Estimates, from a fitted model

Columns: ML-estimated κ_L [W/(m K)]; ML-estimated modulus of elasticity [GPa]
CaZnSb2: 1.3, 67
As$_2$TeBr: 0.9, 31.1
Nb5CaAs2: 8, 198
IrGe$_2$Te: 4.9, 125
Yb$_{0.94}$Fe$_{3.96}$Ru$_{0.04}$Sb$_{12.07}$: 1.2, 129
NbMo$_2$S$_4$: 6.2, 153
CrAs$_{0.72}$P$_{0.28}$: 8, 186
Ba$_{0.92}$Fe$_4$Sb$_{2.408}$Co$_{9.632}$: 4.5, 141
Nd6RhTe2 (Amm2): 1.9, 62
TbAgS$_2$: 1.1, 66
S(AgAs)$_2$: 0.43, 38.8
SmRb3As2Se8: 0.48, 22.4
S$_3$Pt$_{13}$: 2.7, 123
Au$_{0.92}$Al$_{0.08}$Sn: 0.9, 59
Nb0.8Rh0.15Co0.85Sb (F-43m): 3.3, 183
Li$_2$ZrSe$_3$: 1.4, 60